Surrogate-model predictions

Within surrogate r2SCAN+rVV10, La(111) on LaOBr(001) (matlockite structure) (remark: this method failed a lab check: a work of adhesion's change between two substrates) is found to have a W_sep of 0.59 J m-2. the Sn (100)/PbF2 (110) interface was studied in surrogate r2SCAN+rVV10 (remark: this method failed a lab check: work of separation), where its W_sep equals 0.33 J m-2.